Approximate values from a learned model for possibly hypothetical materials:

[ML-r2SCAN+rVV10] Cmc21 Rb2S3 (100)/Pbcn W2C (101) junction (remark: this method failed a lab check): ideal work of separation = 2.44 J m-2